{"compound": "trigonal Ta3CuP5S4Br7", "space_group": "P3m1", "method": "ML-r2SCAN+rVV10", "conduction-band effective mass [mₑ]": 1.98}
{"compound": "KDy2CuO4", "space_group": "P-3m1", "method": "ML-r2SCAN+U", "conduction-band effective mass [mₑ]": 0.97}
{"compound": "triclinic CaNiAs2O7", "space_group": "P-1", "method": "ML-r2SCAN+U", "conduction-band effective mass [mₑ]": 0.48}
{"compound": "C9H7CoO4", "space_group": "P-1", "method": "ML-r2SCAN+rVV10", "conduction-band effective mass [mₑ]": 9.0}
{"compound": "triclinic C16H20Rb10Se4S2Zn", "space_group": "P-1", "method": "ML-r2SCAN+rVV10", "conduction-band effective mass [mₑ]": 1.78}
{"compound": "tetragonal Cs3Co2CuWCl13", "space_group": "P4/mbm", "method": "ML-r2SCAN+U+rVV10", "conduction-band effective mass [mₑ]": 3.9}
{"compound": "orthorhombic BiInTe", "space_group": "Pnma", "method": "ML-r2SCAN, over all directions", "conduction-band effective mass [mₑ]": 0.162}
{"compound": "monoclinic Li3GeBO5", "space_group": "P21/c", "method": "ML-HSE06 with spin-orbit coupling where it matters, over all directions", "conduction-band effective mass [mₑ]": 0.61}